Learned estimates of DFT results for real and hypothetical materials (not calculations)

With ML-r2SCAN+U, we obtain for MnH2As2O7 (C2/c) (remark: without LO-TO splitting) a highest Γ-point phonon frequency of 3106 cm-1.
Calculations on La2Sc3Cr3Fe2Br30 (C2, no. 5) with ML-r2SCAN+U+rVV10 yield a hole effective mass mp* of 6.7 mₑ.
Calculations on TiBi2 (Fddd, no. 70) with ML-DFT (r2SCAN) yield a Drude plasma frequency of 2.08 eV.
Calculations on the Sc_Ru + Ru_Sc antisite pair in Sc4Ru2In5 (P2/m, no. 10) (charge: 0) with ML-DFT (r2SCAN) yield a total energy change on exchanging the positions of two nearby atoms of 1.72 eV.
With ML-r2SCAN+rVV10 with HSE06 band edges, we obtain for R-3m Cs2O(0001) on Pm-3m SrTiO3(110), fit 2 a VBO (film relative to the substrate) of 2.81 eV.
With ML-r2SCAN+rVV10 with HSE06 band edges, we obtain for a molybdenum (110) coating on Al-ended lithium aluminate (101) an n-SBH of 2.83 eV.
With an ML model of a learned potential, we obtain for a-Si0.69Ta0.31O2.155 a density of 3.67 g/cm3.
With ML-r2SCAN with HSE06 band edges, we obtain for ScNi2Ga on top of cadmium sulfide (10-10) (remark: this method failed a lab check) an n-SBH of -0.08 eV.